Machine-learning estimates, not calculations

{"compound": "diamond", "system": "complex of phosphorus replacing a carbon atom and selenium replacing a carbon atom", "method": "estimated HSE06", "binding energy (attraction positive) for P_C(0) + Se_C(0) → P_C–Se_C(0) [eV]": 0.8}
{"compound": "bixbyite In2O3", "system": "As substituting O and migrating via a O vacancy in charge state -1", "method": "ML-estimated r2SCAN", "migration barrier [eV]": 2.81}